formula, functional, remark, material density [g/cm^3]
amorphous Si17Sb21Se62, ML-r2SCAN+rVV10, a learned potential made the glass, 4.23
amorphous InGeTe (atomic ratio In:Ge:Te = 2:34:64), ML-r2SCAN+rVV10, a learned potential made the glass, 5.46
amorphous AsTeS (atomic ratio As:Te:S = 6:40:54), ML-r2SCAN+rVV10, a learned potential made the glass, 4.03
amorphous Sr52Fe40Ti8 oxide, ML-r2SCAN+rVV10, a learned potential made the glass, 4.55
amorphous SiAsTeSe (atomic ratio Si:As:Te:Se = 6:28:36:30), ML-r2SCAN+rVV10, a learned potential made the glass, 4.80
amorphous IrZnZrB (atomic ratio Ir:Zn:Zr:B = 31:10:6:53), ML-r2SCAN meta-GGA, a learned potential made the glass, 11.71
amorphous Fe56P18Co20B6, ML-r2SCAN meta-GGA, a learned potential made the glass, 7.29
amorphous Al89Fe8Ta3 oxide, ML-r2SCAN+rVV10, a learned potential made the glass, 3.58
amorphous SbS (atomic ratio Sb:S = 34:66), ML-r2SCAN+rVV10, a learned potential made the glass, 3.83
amorphous Nb72Ta28 oxide, ML-r2SCAN+rVV10, a learned potential made the glass, 4.98
amorphous SiSbSeS (atomic ratio Si:Sb:Se:S = 21:11:55:13), ML-r2SCAN+rVV10, a learned potential made the glass, 3.62
amorphous CoTaSiTe (atomic ratio Co:Ta:Si:Te = 62:21:9:8), ML-r2SCAN meta-GGA, a learned potential made the glass, 10.88
amorphous Zr21.7Si11.7O66.7, ML-r2SCAN+rVV10, a learned potential made the glass, 4.34
amorphous Si20.1Zn6.5Al5.7P3.6O64.2, ML-r2SCAN+rVV10, a learned potential made the glass, 2.70
amorphous Ti19.2Al9.1Te6.6O65.2, ML-r2SCAN+rVV10, a learned potential made the glass, 4.11
amorphous Zr16.4Ti8.7Ta7.1O67.8, ML-r2SCAN+rVV10, a learned potential made the glass, 5.77
amorphous Mo28Ti26Zr46, ML-r2SCAN meta-GGA, a learned potential made the glass, 6.92
amorphous Sn24In8.3Si2.4O65.3, ML-r2SCAN+rVV10, a learned potential made the glass, 6.38
amorphous FeHfB (atomic ratio Fe:Hf:B = 72:14:14), ML-r2SCAN meta-GGA, a learned potential made the glass, 9.06
amorphous Sb57Ga43 oxide, ML-r2SCAN+rVV10, a learned potential made the glass, 5.70
amorphous GeSbSe (atomic ratio Ge:Sb:Se = 25:42:33), ML-r2SCAN+rVV10, a learned potential made the glass, 5.41
amorphous Hf17Al11W5.3O66.6, ML-r2SCAN+rVV10, a learned potential made the glass, 7.11
amorphous Si20.5Zn11.9Zr4.9O62.7, ML-r2SCAN+rVV10, a learned potential made the glass, 3.46
"amorphous La–Si–O–N (19.6 at.% La, 18.8 at.% Si, 50.5 at.% O and 11.1 at.% N)", ML-r2SCAN+rVV10, a learned potential made the glass, 4.86